| Crystal | Space group | Case | Method | E_sol relative to the pure solute element [eV] |
|---|---|---|---|---|
| fcc Au | - | Ni at infinite dilution | ML-r2SCAN meta-GGA | 0.54 |
| Ca | Im-3m, #229 | Mg at infinite dilution | ML-r2SCAN meta-GGA | 0.31 |